Machine-learning estimates for possibly hypothetical materials (not calculations).

* hexagonal Mo2Ga2As [P63/mmc]: ML-r2SCAN meta-GGA average linear thermal expansivity at room temperature 8.9 ppm/K
* monoclinic Mg3NbAlNi2 [C2/m]: ML-r2SCAN meta-GGA average linear thermal expansivity at room temperature 12.7 ppm/K
* tetragonal Pt3HgCd2 [I41/amd]: ML-r2SCAN, quasi-harmonic to first order mean linear thermal expansion coefficient at room temperature from r2SCAN 13.7 ppm/K
* triclinic Fr2ThW14Se24S7 [P1]: ML-r2SCAN+rVV10, quasi-harmonic to first order mean linear thermal expansion coefficient at room temperature from r2SCAN 8.5 ppm/K
* tetragonal Rh9Si4B2 [I-42m]: ML-r2SCAN, quasi-harmonic to first order mean linear thermal expansion coefficient at room temperature from r2SCAN 8.0 ppm/K
* monoclinic SrLu2O4 [P21]: ML-r2SCAN meta-GGA average linear thermal expansivity at room temperature 8.8 ppm/K
* β-Mg3Sb2: ML-r2SCAN meta-GGA average linear thermal expansivity at room temperature 10.1 ppm/K
* monoclinic Lu14CrSe14S9 [C2/m]: ML-r2SCAN meta-GGA average linear thermal expansivity at room temperature 10.2 ppm/K
* Ni3ZnAlSi5 [Immm]: ML-r2SCAN, quasi-harmonic to first order mean linear thermal expansion coefficient at room temperature from r2SCAN 11.0 ppm/K
* monoclinic SmTaO4 [C2/c]: ML-r2SCAN, quasi-harmonic to first order mean linear thermal expansion coefficient at room temperature from r2SCAN 9.4 ppm/K
* beta-Li5AlO4: ML-r2SCAN meta-GGA average linear thermal expansivity at room temperature 16.2 ppm/K
* Ti2AlB5 [P-3]: ML-r2SCAN, quasi-harmonic to first order mean linear thermal expansion coefficient at room temperature from r2SCAN 6.7 ppm/K
* rhombohedral NaLi5MgTe4 [R3m]: ML-r2SCAN+rVV10, quasi-harmonic to first order mean linear thermal expansion coefficient at room temperature from r2SCAN 22.8 ppm/K
* monoclinic Ca9Mg6Zn5O20 [P21/c]: ML-r2SCAN meta-GGA average linear thermal expansivity at room temperature 11.3 ppm/K
* cubic Y3AlAs [Pm-3m]: ML-r2SCAN, quasi-harmonic to first order mean linear thermal expansion coefficient at room temperature from r2SCAN 10.2 ppm/K
* tetragonal PuRu2Mo2B [P4/mmm]: ML-r2SCAN meta-GGA average linear thermal expansivity at room temperature 7.1 ppm/K